These calculated values have been blurred a little, so none is exact.

Within approximate HSE06 hybrid DFT, the bulk-to-interface segregation energy ΔE$_{seg}$ (GaAs bulk reference) for substitutional Sb on the As site at the AlAs/GaAs(001) interface (impurity sheet density 1.56×10¹⁴ cm⁻²) comes to about 0.0 eV.
The migration barrier for 3D percolation obtained with approximate r2SCAN meta-GGA for diffusion of the Mo$_{Co}$-v$_{Co}$ complex in fluorite-type CoSi$_2$ (Fm-3m) is 3.09 eV.
What does approximate r2SCAN meta-GGA give for the (+/0) charge transition level above the VBM of a complex of a missing selenium atom and a chlorine dopant on a selenium site in 2H-WSe$_2$? about 0.85 eV.
Going by approximate r²SCAN (VASP, unrelaxed, k points: 4, spin orbit: False), the change in n-type Schottky barrier height for In substituting for Si in atomic layer 1 of the interface between amorphous Ti$_{0.50}$Si$_{0.50}$ and Si (site 1, coordinated by 3 Ti and 3 Si, sample 11) should be 0.0 eV.
Within the approximate r2SCAN meta-GGA approximation, the bulk-to-interface segregation energy ΔE$_{seg}$ (Si$_{0.5}$Ge$_{0.5}$ bulk reference) for Se substituting for Ge or Si at the Si$_{0.5}$Ge$_{0.5}$/Si(111) heterointerface (impurity sheet density 1.95×10¹⁴ cm⁻²) (remark: the alloy is an ordered stand-in) takes the value about 0.0 eV.
The table lists the approximate r2SCAN meta-GGA pairing energy (positive means attraction) for (La$_{Hf}$-H$_{i}$)$^{0}$ formed from La$_{Hf}^{-}$ + H$_{i}^{+}$ for a complex of an interstitial hydrogen atom and a lanthanum dopant on a hafnium site in HfZrO$_4$ (Pc, alloy in an ordered configuration) as 0.5 eV.
If approximate HSE06 hybrid DFT is used for a complex of an interstitial hydrogen atom and a missing hafnium atom in HfSiO$_4$ (I4$_1$/amd) (remark: the host may rearrange around v_Hf–H_i(+2); the host may rearrange around v_Hf–H_i(+1)), the resulting (2+/+) charge transition level below the CBM is 6.3 eV.
Q: What is the approximate r2SCAN meta-GGA migration barrier for 3D percolation for C migration by the interstitial mechanism in Al2O3 (R-3c, corundum, charge -2)? A: 2.06 eV.
For the (2+/+) charge transition level above the VBM for a complex of a nitrogen-on-oxygen antisite and a carbon dopant on a nitrogen site in Si$_2$N$_2$O (Cmc2$_1$), the approximate HSE06 hybrid DFT value is about 0.11 eV.
Turning to C on O's site next to Ti on Hf's site in monoclinic HfO2 (P21/c), the approximate r2SCAN meta-GGA ΔE relative to the closest pair (lowest found, q = -2, d = 3.84 Å) amounts to 0.79 eV.
With the approximate r²SCAN+rVV10 with HSE06 band edges functional, the hole barrier from WSi$_2$N$_4$ into MgAl$_2$Se$_4$ for MgAl2Se4 on WSi2N4 (remark: this method failed a lab check: barrier for holes) works out to about -0.03 eV.
Applied to a complex of an interstitial hydrogen atom and an indium dopant on a tin site in tetragonal rutile SnO$_2$, approximate HSE06 hybrid DFT gives the pairing energy (positive means attraction) for neutral defects as 3.1 eV.
[approximate HSE06 hybrid DFT] The (2-/3-) charge transition level above the VBM for a silicon–oxygen divacancy in zircon-type HfSiO$_4$ (remark: v_O–v_Si can rearrange into a lower defect) is about 5.73 eV.
The approximate r²SCAN (VASP, relaxed) result for the segregation energy relative to the bulk of an amorphous Ti$_{0.50}$Si$_{0.50}$ contact on Si (sample 7) with S in place of the Si atom at site 3 in the film (adjacent to 7 Ti and 1 Si) is about -2.3 eV.
If approximate HSE06 hybrid DFT is used for substitutional Se on the N site at the In$_{0.25}$Ga$_{0.75}$N/GaN(0001) interface (impurity sheet density 2.85×10¹⁴ cm⁻²), the resulting bulk-to-interface segregation energy ΔE$_{seg}$ (In$_{0.25}$Ga$_{0.75}$N bulk reference) is -0.2 eV.
The approximate r2SCAN meta-GGA result for the pairing energy (positive means attraction) for (v$_{Ca}$-v$_{Ca}$)$^{3-}$ formed from v$_{Ca}^{2-}$ + v$_{Ca}^{-}$ of a calcium divacancy in fluorite CaF$_2$ (remark: v_Ca–v_Ca(-3) may not be converged) is about -0.43 eV.
Going by approximate r2SCAN meta-GGA, the (1 0 0) in-plane migration barrier for interstitial sulfur diffusion in orthorhombic YF$_3$ (Pnma, charge state -2) should be about 1.3 eV.
If approximate r²SCAN+rVV10 with HSE06 band edges is used for a vertical W$_{0.75}$Mo$_{0.25}$Te$_2$/In2Se3-oct heterostructure of monolayers (remark: unreliable, as it has next to no gap; this method failed a lab check: barrier for holes), the resulting hole barrier from In$_2$Se$_3$-oct into Mo$_{0.25}$W$_{0.75}$Te$_2$ is about -1.33 eV.
